formula  method  remark  volumetric mass density [g cm⁻³]
Bi–Ge–Se glass (31 at.% Bi, 32 at.% Ge and 37 at.% Se)  ML-r2SCAN+rVV10  a learned potential made the glass  5.94
amorphous Si60Na24Ti16 oxide  ML-r2SCAN+rVV10  a learned potential made the glass  2.50
amorphous Zn69Si31 oxide  ML-r2SCAN+rVV10  a learned potential made the glass  4.33
non-crystalline GaTiGe (atomic ratio Ga:Ti:Ge = 50:25:25)  ML-r2SCAN+rVV10  a learned potential made the glass  6.01
amorphous Mg44Te37Al19 oxide  ML-r2SCAN+rVV10  a learned potential made the glass  4.39
amorphous As47K32Mg21 oxide  ML-r2SCAN+rVV10  a learned potential made the glass  3.48
tin indium zinc oxide glass (Sn₀.₅In₀.₂₈Zn₀.₂₂O₁.₆₄)  ML-r2SCAN+rVV10  a learned potential made the glass  6.54
Ti–Ge–Se glass (46 at.% Ti, 46 at.% Ge and 8 at.% Se)  ML-r2SCAN+rVV10  a learned potential made the glass  5.55
AlBGeOx glass (Al:B:Ge = 71:22:7)  ML-r2SCAN+rVV10  a learned potential made the glass  3.10
amorphous B50Al50 oxynitride with 57% N  ML-r2SCAN+rVV10  a learned potential made the glass  2.66
non-crystalline Co–Ti–B (78 at.% Co, 16 at.% Ti and 6 at.% B)  ML-r2SCAN  a learned potential made the glass  7.96
non-crystalline CoNbHf (atomic ratio Co:Nb:Hf = 60:30:10)  ML-r2SCAN  a learned potential made the glass  9.75